LaHf/amorphous HfO2 stack
functional: ML-r2SCAN
remark: a learned potential made the glass; this method failed a lab check
Φ_m,eff: 3.30 eV

crystalline ScTaC2/amorphous HfO2 stack
functional: ML-r2SCAN
remark: a learned potential made the glass; this method failed a lab check
Φ_m,eff: 4.44 eV